Surrogate-model predictions

compound; functional; remark; ideal work of separation (W_sep) [J m⁻²]
orthorhombic GeF2(011) covered by tetragonal BaSrTi2O6(100) [perovskite (110)]; ML-estimated r²SCAN+rVV10; -; 0.9
rhombohedral Ca2PI(10-14) covered by cubic GaSb(100); ML-estimated r²SCAN+rVV10; -; 0.9
chalcopyrite AgInTe2(110) covered by fcc Au(111); ML-estimated r²SCAN+rVV10; this method failed a lab check: work of separation; 1
cubic LaB6(111) covered by hexagonal Zr(0001); ML-estimated r²SCAN+rVV10; -; 3.1
cubic YZn(100) covered by CsCl-type PrCd(110); ML-estimated r²SCAN+rVV10; -; 2.1
rhombohedral BiAlO3(11-20) covered by fcc Cu(110); ML-estimated r²SCAN+rVV10; this method failed a lab check: work of separation; 1.4
Pm-3m Ni3Si(111) on F-43m GaSb(111)A; ML-estimated r²SCAN+rVV10; this method failed a lab check: work of separation; 1.9
tetragonal TiH2(101) covered by α-MoGe2(001); ML-estimated r²SCAN+rVV10; -; 2.5
cubic HfC(100) covered by orthorhombic MoP2(010); ML-estimated r²SCAN+rVV10; -; 1.9
B27-TiB(001) covered by hexagonal Ti5Si3(10-10); ML-estimated r²SCAN+rVV10; -; 4.8
hexagonal ZnO(0001)B covered by hexagonal CuS(0001); ML-estimated r²SCAN+rVV10; this method failed a lab check: work of separation; 1.4
cubic CoSi2(111) covered by tetragonal NbP(001); ML-estimated r²SCAN+rVV10; -; 4.3